Estimates, from a fitted model

Columns: ML-estimated band-gap energy [eV]; ML-estimated enthalpy of formation [eV/atom]
Rb₅Li₆B₁₁O₁₈.₇N₃.₃ = 5.36 -2.32
SrYAgSe₀.₇₅S₂.₂₅ = 2.54 -1.83
Yb2Si2Se2O5 = 2.82 -2.87
SnCe₂S₄ = 1.49 -1.87
Na₂Al₂SnS₆ = 2.87 -1.17
Tl₄Ag₃S₉Sb₂P = 1.94 -0.32
K1.26Cs0.74PtCl6 = 2.04 -1.42
TiSbTe₃ = 0.18 -0.49
VLiCdO₄ = 3.18 -2.18
Ca₃Al₂O₅Cl₂ = 6.15 -3.28
Li₀.₅Zn₀.₀₅Ge₁.₉₅Ga₀.₅N₃ = 3.46 -0.45
Mn₀.₁₅Ir₀.₈₅Si₃As₃ = 1.17 -0.34
cubic WO₂.₆N₀.₄ [Pm-3m, #221] = 2.09 -1.88
SnB1.8Sb0.2O3F2 = 4.14 -2.43
Ag2CdSiSe4 [I-4] = 1.98 -0.43
Nb₆VP₃O₂₅ = 3.15 -2.69
Nb₀.₈₅Ta₀.₁₅SnIr = 1.02 -0.55
Pd₃Ba₂Se₁.₉₆S₀.₀₄ = 1.57 -1.25
Sr3Ge3Cu3PtS14 = 2.03 -0.94
In0.18Ga0.82N = 2.68 -0.59
NaInW2Se6 = 1.11 -0.64
Rb2TeI2Br4 = 1.67 -1.04
Cu₂Cd₀.₃Zn₀.₇SiS₄ = 2.84 -0.70
germanium antimonide (GeSb) = 0.63 -0.02
Mg0.83Cd0.17CO3 = 6.00 -2.16
Sr0.7Ca0.3Se = 3.79 -2.33
Lu₂Zr₃Br₃N₅ = 2.70 -1.96
TaTl₃Se₄ = 1.75 -0.59
Tb₈Bi₂S₁₅ = 1.61 -1.89
TiZnNi₂C₂N₆ = 2.07 -0.31
Na₀.₆Ag₀.₄F = 4.44 -2.20
monoclinic K₂.₈Gd₀.₇₆Nb₀.₂₄Cl₆ [P2₁/c, #14] = 3.65 -2.28